Machine-learning estimates, not calculations

Within ML-HSE06, one Zr atom in place of a host Hf atom as a nearest neighbour of an extra H atom between lattice sites in monoclinic HfO2 is found to have a binding energy (positive if they attract) (Zr_Hf(0) + H_i(+1) → Zr_Hf–H_i(+1)) of 0.01 eV.